{"formula": "CLiO2", "sg": "Pmma, No. 51", "xc": "ML-r2SCAN meta-GGA", "CB1–CB2 separation [eV]": 0.20}
{"formula": "AgO8Pa3", "sg": "P-3m1, No. 164", "xc": "ML-r2SCAN+rVV10", "CB1–CB2 separation [eV]": 0.06}
{"formula": "Cl8In2Pb", "sg": "C2/m, No. 12", "xc": "ML-r2SCAN+rVV10", "CB1–CB2 separation [eV]": 0.65}
{"formula": "magnesium metaborate", "sg": "Fd-3m, No. 227", "xc": "ML-r2SCAN meta-GGA", "CB1–CB2 separation [eV]": 1.16}
{"formula": "KAsClF3", "sg": "P-1", "xc": "ML-r2SCAN meta-GGA", "CB1–CB2 separation [eV]": 0.06}
{"formula": "FeI14Zr6", "sg": "Cmce, No. 64", "xc": "ML-r2SCAN+rVV10", "CB1–CB2 separation [eV]": 0.00}
{"formula": "Cs3InGaH9", "sg": "P-1", "xc": "ML-r2SCAN+rVV10", "CB1–CB2 separation [eV]": 0.34}
{"formula": "AlInK2S2Te2", "sg": "P-1, No. 2", "xc": "ML-r2SCAN+rVV10", "CB1–CB2 separation [eV]": 0.58}
{"formula": "C9H20LiN3O2S", "sg": "P-1, No. 2", "xc": "ML-r2SCAN+rVV10", "CB1–CB2 separation [eV]": 0.07}
{"formula": "Ag4S4Ti", "sg": "I-42m, No. 121", "xc": "ML-r2SCAN+rVV10", "CB1–CB2 separation [eV]": 0.28}
{"formula": "K4O8RhTl3", "sg": "R-3m, No. 166", "xc": "ML-r2SCAN meta-GGA", "CB1–CB2 separation [eV]": 1.26}
{"formula": "F13Fr2Hg2Na3Pb2", "sg": "P-1, No. 2", "xc": "ML-r2SCAN meta-GGA", "CB1–CB2 separation [eV]": 1.20}